Estimates, from a fitted model

# ML-estimated enthalpy of formation ΔH_f [eV atom⁻¹]; ML-estimated shear modulus [GPa]; ML-estimated highest optical phonon frequency [cm⁻¹]; ML-estimated melting point [K]
VCu: 0.05 60 278 1435
Sr3N2 (Ia-3): -0.69 26.7 427 1529
GaH3: 0.17 7.9 2539 233
LaCo0.2Ni0.8O2.968: -2.5 62 615 1765
SnRu: -0.19 66 237 1770
BiO: -1.0 29.5 391 1064
EuGa2O4: -2.6 43.7 749 1751
ZnAg2SO5 (C2/c): -1.2 16.1 1152 959